{"formula": "a-B₀.₇₉P₀.₂₁O₁.₇₁", "xc": "ML-r²SCAN with HSE06's shift", "remark": "a learned potential made the glass; this method failed a lab check", "estimated Tauc gap energy E_T [eV]": 7.72}
{"formula": "a-SiBaAlOxNy (Si:Ba:Al = 45:38:17, O:N = 86:14)", "xc": "ML-r²SCAN with HSE06's shift", "remark": "a learned potential made the glass; this method failed a lab check", "estimated Tauc gap energy E_T [eV]": 4.97}
{"formula": "amorphous Co87Ge13 oxide", "xc": "ML-r²SCAN with HSE06's shift", "remark": "a learned potential made the glass; this method failed a lab check", "estimated Tauc gap energy E_T [eV]": 3.74}
{"formula": "a-Si₀.₅₅Zr₀.₄₅O₂", "xc": "ML-r²SCAN with HSE06's shift", "remark": "a learned potential made the glass; this method failed a lab check", "estimated Tauc gap energy E_T [eV]": 5.65}
{"formula": "amorphous Ti63Ge23La14 oxide", "xc": "ML-r²SCAN with HSE06's shift", "remark": "a learned potential made the glass; this method failed a lab check", "estimated Tauc gap energy E_T [eV]": 4.25}
{"formula": "amorphous Ga8Te92", "xc": "ML-r²SCAN with HSE06's shift", "remark": "a learned potential made the glass; this method failed a lab check", "estimated Tauc gap energy E_T [eV]": 0.53}
{"formula": "amorphous Al40Si28B21Ca11 oxide", "xc": "ML-r²SCAN with HSE06's shift", "remark": "a learned potential made the glass; this method failed a lab check", "estimated Tauc gap energy E_T [eV]": 6.63}
{"formula": "a-Ge₀.₁₂Si₀.₁Sb₀.₀₅Se₀.₇₃", "xc": "ML-r²SCAN with HSE06's shift", "remark": "a learned potential made the glass; this method failed a lab check", "estimated Tauc gap energy E_T [eV]": 1.71}
{"formula": "a-As₀.₂Sb₀.₁₈Se₀.₆₂", "xc": "ML-r²SCAN with HSE06's shift", "remark": "a learned potential made the glass; this method failed a lab check", "estimated Tauc gap energy E_T [eV]": 1.43}
{"formula": "a-La₀.₃₂Sb₀.₁₈S₀.₅", "xc": "ML-r²SCAN with HSE06's shift", "remark": "a learned potential made the glass; this method failed a lab check", "estimated Tauc gap energy E_T [eV]": 1.87}
{"formula": "a-SnSiOxNy (Sn:Si = 54:46, O:N = 52:48)", "xc": "ML-r²SCAN with HSE06's shift", "remark": "a learned potential made the glass; this method failed a lab check", "estimated Tauc gap energy E_T [eV]": 2.80}
{"formula": "a-Ga₀.₁₉As₀.₅₃Te₀.₂₈", "xc": "ML-r²SCAN with HSE06's shift", "remark": "a learned potential made the glass; this method failed a lab check", "estimated Tauc gap energy E_T [eV]": 0.78}
{"formula": "a-SiTiAlOxNy (Si:Ti:Al = 59:32:9, O:N = 60:40)", "xc": "ML-r²SCAN with HSE06's shift", "remark": "a learned potential made the glass; this method failed a lab check", "estimated Tauc gap energy E_T [eV]": 3.50}
{"formula": "a-AlHfOxNy (Al:Hf = 70:30, O:N = 54:46)", "xc": "ML-r²SCAN with HSE06's shift", "remark": "a learned potential made the glass; this method failed a lab check", "estimated Tauc gap energy E_T [eV]": 3.98}
{"formula": "amorphous Ag76Zr24 oxide", "xc": "ML-r²SCAN with HSE06's shift", "remark": "a learned potential made the glass; this method failed a lab check", "estimated Tauc gap energy E_T [eV]": 2.38}
{"formula": "a-HfLuOxNy (Hf:Lu = 56:44, O:N = 71:29)", "xc": "ML-r²SCAN with HSE06's shift", "remark": "a learned potential made the glass; this method failed a lab check", "estimated Tauc gap energy E_T [eV]": 3.68}
{"formula": "a-Al₀.₅₂Sn₀.₂₉In₀.₁₉O₁.₆₄₅", "xc": "ML-r²SCAN with HSE06's shift", "remark": "a learned potential made the glass; this method failed a lab check", "estimated Tauc gap energy E_T [eV]": 3.20}
{"formula": "a-Ge₀.₁₇Si₀.₄₄Se₀.₃₉", "xc": "ML-r²SCAN with HSE06's shift", "remark": "a learned potential made the glass; this method failed a lab check", "estimated Tauc gap energy E_T [eV]": 1.34}
{"formula": "a-Al₀.₄₈B₀.₂₂Si₀.₂Sr₀.₁O₁.₅₅", "xc": "ML-r²SCAN with HSE06's shift", "remark": "a learned potential made the glass; this method failed a lab check", "estimated Tauc gap energy E_T [eV]": 6.39}
{"formula": "a-HfSiOxNy (Hf:Si = 93:7, O:N = 52:48)", "xc": "ML-r²SCAN with HSE06's shift", "remark": "a learned potential made the glass; this method failed a lab check", "estimated Tauc gap energy E_T [eV]": 3.33}
{"formula": "a-TaMgOxNy (Ta:Mg = 57:43, O:N = 60:40)", "xc": "ML-r²SCAN with HSE06's shift", "remark": "a learned potential made the glass; this method failed a lab check", "estimated Tauc gap energy E_T [eV]": 3.53}
{"formula": "a-Ge₀.₀₅Si₀.₂₁Se₀.₇₄", "xc": "ML-r²SCAN with HSE06's shift", "remark": "a learned potential made the glass; this method failed a lab check", "estimated Tauc gap energy E_T [eV]": 1.87}
{"formula": "a-SiBOxNy (Si:B = 79:21, O:N = 53:47)", "xc": "ML-r²SCAN with HSE06's shift", "remark": "a learned potential made the glass; this method failed a lab check", "estimated Tauc gap energy E_T [eV]": 5.11}
{"formula": "amorphous Si57Ca22B14Y7 oxynitride with 39% N", "xc": "ML-r²SCAN with HSE06's shift", "remark": "a learned potential made the glass; this method failed a lab check", "estimated Tauc gap energy E_T [eV]": 5.06}